Machine-learning estimates, not calculations

bixbyite In2O3 [Ia-3], Be on In's site next to Li on In's site by ML-HSE06 (remark: shallow levels aren't counted) => transition level above valence band (-2/-3) 2.18 eV
baddeleyite-type HfO₂, defect pair of a calcium-for-hafnium substitution and a phosphorus-for-hafnium substitution by ML-HSE06 (remark: shallow levels aren't counted) => transition level above valence band (+1/-1) 1.23 eV
corundum (Al₂O₃), defect pair of a scandium-for-aluminum substitution and a copper interstitial defect by ML-HSE06 (remark: shallow levels aren't counted) => transition level above valence band (+3/+2) 0.82 eV
AlN, defect pair of an iron-for-aluminum substitution and a tin-for-aluminum substitution by estimated HSE06 (remark: shallow levels aren't counted) => transition level above valence band (0/-2) 4.9 eV
cubic CaF₂ [No. 225], defect pair of a silicon-for-fluorine substitution and a silicon-for-fluorine substitution by ML-estimated HSE06 (remark: shallow levels aren't counted) => transition level above valence band (-1/-2) 6.63 eV
tetragonal HfSiO₄ [No. 141], defect pair of a strontium-for-hafnium substitution and a nitrogen interstitial defect by estimated HSE06 (remark: shallow levels aren't counted) => transition level above valence band (0/-1) 2.76 eV
4H-SiC [No. 186], defect pair of a zinc-for-carbon substitution and a nitrogen interstitial defect by ML-predicted HSE06 (remark: shallow levels aren't counted) => transition level above valence band (0/-1) 1.58 eV
h-BN [P63/mmc], Lu on B's site next to Mg on B's site by ML-estimated HSE06 (remark: shallow levels aren't counted) => transition level above valence band (+1/0) 1.56 eV
hexagonal La₂O₃ [No. 164], defect pair of a copper-for-lanthanum substitution and the lanthanum vacancy by ML-estimated HSE06 (remark: shallow levels aren't counted) => transition level above valence band (0/-1) 1.06 eV
GaAs, defect pair of a nitrogen-for-arsenic substitution and a carbon interstitial defect by ML-predicted HSE06 (remark: shallow levels aren't counted) => transition level above valence band (+2/+1) 0.09 eV
rhombohedral perovskite LaAlO₃, defect pair of a cadmium-for-aluminum substitution and a niobium-for-aluminum substitution by ML-estimated HSE06 (remark: shallow levels aren't counted) => transition level above valence band (+2/+1) 0.41 eV
monoclinic ordered Hf₀.₅Zr₀.₅O₂ [No. 7], defect pair of an aluminum-for-zirconium substitution and a strontium-for-zirconium substitution, an ordered alloy by surrogate HSE06 (remark: shallow levels aren't counted) => transition level above valence band (-1/-3) 1.85 eV
InGaZnO4 [P2/m], Ta on Ga's site next to interstitial Zn, an ordered alloy by ML-estimated HSE06 (remark: shallow levels aren't counted) => transition level above valence band (+4/+2) 2.15 eV
GaN, defect pair of an arsenic-for-gallium substitution and a beryllium interstitial defect by ML-HSE06 (remark: shallow levels aren't counted) => transition level above valence band (+2/+1) 2.88 eV
MgO [Fm-3m], Cd on Mg's site next to Sb on Mg's site by ML-predicted HSE06 (remark: shallow levels aren't counted) => transition level above valence band (+2/+1) 2.99 eV
low quartz (SiO₂), defect pair of a carbon-for-silicon substitution and a niobium-for-silicon substitution by surrogate HSE06 (remark: shallow levels aren't counted) => transition level above valence band (-1/-2) 7.66 eV
zincblende ZnS, defect pair of a phosphorus-for-sulfur substitution and a fluorine interstitial defect by surrogate HSE06 (remark: shallow levels aren't counted) => transition level above valence band (0/-2) 1.56 eV
wurtzite BeO, defect pair of a scandium-for-beryllium substitution and a zinc-for-beryllium substitution by ML-predicted HSE06 (remark: shallow levels aren't counted) => transition level above valence band (-1/-3) 8.89 eV
rutile GeO₂, defect pair of an arsenic-for-germanium substitution and a tantalum-for-germanium substitution by ML-HSE06 (remark: shallow levels aren't counted) => transition level above valence band (+2/0) 3.01 eV
β-Ga₂O₃ [No. 12], defect pair of a bromine-for-oxygen substitution and the gallium vacancy by ML-HSE06 (remark: shallow levels aren't counted) => transition level above valence band (+1/0) 1.39 eV
monoclinic ZrO2 [P21/c], Be on Zr's site next to a vacancy of Zr by ML-predicted HSE06 (remark: shallow levels aren't counted) => transition level above valence band (-4/-6) 2.65 eV
cubic Y₂O₃, defect pair of a chlorine-for-oxygen substitution and a hafnium-for-yttrium substitution by ML-HSE06 (remark: shallow levels aren't counted) => transition level above valence band (+2/+1) 4.54 eV
Ge, defect pair of substitutional arsenic and substitutional tellurium by surrogate HSE06 (remark: shallow levels aren't counted) => transition level above valence band (+3/+2) 0.14 eV
sinoite (Si₂N₂O), defect pair of a sodium-for-silicon substitution and a lithium interstitial defect by ML-predicted HSE06 (remark: shallow levels aren't counted) => transition level above valence band (-1/-2) 2.45 eV